Estimated by a model fitted to DFT

crystal, functional, remark, result
AgMg(110) in contact with corundum-type Ga2O3(11−20), surrogate r2SCAN+rVV10, this method failed a lab check: a work of adhesion's change between two substrates, reversible work per unit area to separate the interface into two free surfaces 1.6 J m⁻²
YbHg(111)/AlSb(100) junction, surrogate r2SCAN+rVV10, this method failed a lab check: work of separation, work per unit area to separate the interface into two free surfaces 1.67 J m⁻²
Nb2O5(100)/AlF3(0001) junction, surrogate r2SCAN+rVV10, -, work per unit area to separate the interface into two free surfaces 1.22 J m⁻²
HoS(100)/Sr2Si(100) junction, surrogate r2SCAN+rVV10, this method failed a lab check: work of separation, work per unit area to separate the interface into two free surfaces 0.74 J m⁻²
Fm-3m Cu(111) on Fm-3m GeTe(111), surrogate r2SCAN+rVV10, this method failed a lab check: work of separation, work per unit area to separate the interface into two free surfaces 1.13 J m⁻²
cubic GaN(111)A/AlInN2(110) [wurtzite (10-10)] junction, surrogate r2SCAN+rVV10, -, work per unit area to separate the interface into two free surfaces 2.59 J m⁻²
Pnma PtSi(101) on P63/mmc Zr(10-10), surrogate r2SCAN+rVV10, -, work per unit area to separate the interface into two free surfaces 4.06 J m⁻²
Cmcm Zr3AlN(010) on Pm-3m LaPb3(111), surrogate r2SCAN+rVV10, -, work per unit area to separate the interface into two free surfaces 2.53 J m⁻²
Ta2C(0001)/YMg(111) junction, surrogate r2SCAN+rVV10, -, work per unit area to separate the interface into two free surfaces 2.85 J m⁻²
TaC(100)/Cs(100) junction, surrogate r2SCAN+rVV10, -, work per unit area to separate the interface into two free surfaces 0.63 J m⁻²
HfW2(100)/Hf2Te(001) junction, surrogate r2SCAN+rVV10, -, work per unit area to separate the interface into two free surfaces 2.59 J m⁻²
PdSb2(111)/BaMg2As2(0001) junction, surrogate r2SCAN+rVV10, this method failed a lab check: work of separation, work per unit area to separate the interface into two free surfaces 1.81 J m⁻²
Nb3Ge(110)/K2PtCl4(001) junction, surrogate r2SCAN+rVV10, this method failed a lab check: work of separation, work per unit area to separate the interface into two free surfaces 1.73 J m⁻²
RbCl(100)/CrN(100) junction, surrogate r2SCAN+rVV10, -, work per unit area to separate the interface into two free surfaces 0.45 J m⁻²
Nb3Si(100)/HfGe2(010) junction, surrogate r2SCAN+rVV10, -, work per unit area to separate the interface into two free surfaces 3.65 J m⁻²
Ta3B2(110)/Nb3B2(110) junction, surrogate r2SCAN+rVV10, -, work per unit area to separate the interface into two free surfaces 7.72 J m⁻²
TiC(100)/SrTiO3(110) junction, surrogate r2SCAN+rVV10, this method failed a lab check: work of separation, work per unit area to separate the interface into two free surfaces 0.87 J m⁻²
Pnma TiSi(001) on P63/mmc WS2(0001), surrogate r2SCAN+rVV10, this method failed a lab check: work of separation, work per unit area to separate the interface into two free surfaces 0.57 J m⁻²
Cu6Sn5(110)/AlAs(100) junction, surrogate r2SCAN+rVV10, this method failed a lab check: work of separation, work per unit area to separate the interface into two free surfaces 1.56 J m⁻²
AlInAs2(100) [zincblende (110)]/KNbO3(100) junction, surrogate r2SCAN+rVV10, -, work per unit area to separate the interface into two free surfaces 0.34 J m⁻²
TaAs(101)/Na(100) junction, surrogate r2SCAN+rVV10, -, work per unit area to separate the interface into two free surfaces 1.49 J m⁻²
Au(111) in contact with YTaO4(−111), surrogate r2SCAN+rVV10, this method failed a lab check: a work of adhesion's change between two substrates, reversible work per unit area to separate the interface into two free surfaces 0.58 J m⁻²
SrHg(100)/TaN(11-20) [P-6m2] junction, surrogate r2SCAN+rVV10, -, work per unit area to separate the interface into two free surfaces 2.12 J m⁻²
LaMg(100)/NaI(100) junction, surrogate r2SCAN+rVV10, this method failed a lab check: work of separation, work per unit area to separate the interface into two free surfaces 0.42 J m⁻²